Estimated by a model fitted to DFT

We ran ML-estimated DFT-HSE06 on the complex formed by an interstitial H atom and an interstitial Be atom in CaF2 (Fm-3m, no. 225) and found that its complex binding energy (EF = Ev + Eg/2, > 0 is attractive) is 0.28 eV.